Estimates from a network trained on simulations for real and hypothetical materials (not calculations).

We ran ML-DFT-r2SCAN on trigonal intermetallic BiMgAl2Pb2 in P-3m1, No. 164 and found that its shear modulus G is 9.7 GPa.
When Mg4Cd8Se3S9 in R3m is calculated with ML-r²SCAN+rVV10, the shear modulus G is 16.6 GPa.
We ran ML-r²SCAN+rVV10 on orthorhombic Ba5Na2HgO (barium sodium mercury oxide) in Pmmm, No. 47 and found that its shear modulus G is 6.6 GPa.
We ran ML-DFT-r2SCAN on triclinic Ba3SrYIn3Se8F4 in P-1, No. 2 and found that its shear modulus G is 19.4 GPa.